Estimated by a model fitted to DFT

quartz (SiO2) [P3221], P_Si-S_O pair / ML-HSE06 / binding energy (positive if they attract) (P_Si(+1) + S_O(0) → P_Si–S_O(+1)) 0.24 eV
zinc-blende GaAs [F-43m], Ti occupying one Ga site adjacent to Cl at a site normally held by As / ML-HSE06 / binding energy (positive if they attract) (between neutral defects) 0.64 eV
HfZrO4 [Pc], In_Zr-Ta_Hf complex, an ordered alloy / estimated HSE06 / binding energy (positive if they attract) (Fermi level at mid-gap) 0.27 eV
zinc-blende InP, nearest-neighbor pair of an extra, interstitial Na atom and a Fe interstitial / surrogate HSE06 / binding energy (positive if they attract) (Fe_i(+1) + Na_i(+1) → Fe_i–Na_i(+2)) -0.18 eV
rock-salt TaC, K(C) diffusing via V(C) / ML-estimated r2SCAN / activation energy for migration 3.73 eV
anatase TiO2, interstitial Cl next to interstitial H / ML-predicted HSE06 / binding energy with pair and constituents neutral 0.72 eV
diamond-cubic Ge, nearest-neighbor pair of an extra, interstitial copper atom and nitrogen in place of one germanium atom / estimated HSE06 / Fermi-level-dependent binding energy at the conduction band's bottom 1.11 eV
Si [Fd-3m], Ge_i(-2), diamond-cubic / ML-r2SCAN / activation energy for migration 0.73 eV